Q: What does ML-r²SCAN give for AgCoSb4Se8 (F-43m)?
A: The F_vib(200 K) is -13.2 meV per atom.

Task: estimate the ML-r²SCAN result for Rh2NiAs (Fm-3m).
Answer: F_vib(200 K) 8.8 meV per atom

Q: What does ML-r²SCAN give for LaTiSbO6 (P312)?
A: The F_vib(200 K) is 56.3 meV per atom.

Q: What does ML-r²SCAN give for Na4Au2Te6 (C2/m)?
A: The F_vib(200 K) is -23.8 meV per atom.

Task: estimate the ML-r²SCAN+rVV10 result for BiSbTe2O (R3m).
Answer: F_vib(200 K) -12.7 meV per atom

Q: What does ML-r²SCAN give for BaAs2 (Pnma)?
A: The F_vib(200 K) is -12.7 meV per atom.

Q: What does ML-r²SCAN+U give for GdLuTe3 (Pnma)?
A: The F_vib(200 K) is -23.3 meV per atom.

Task: estimate the ML-r²SCAN result for Co5Al8 (I-43m).
Answer: F_vib(200 K) 36.4 meV per atom